Surrogate-model predictions

compound, space group, case, theory, association energy (positive means attraction) for Fermi level in the middle of the gap [eV]
monoclinic ZrO2, P21/c, (F_O–Zn_Zr) defect complex, estimated HSE06, 0.91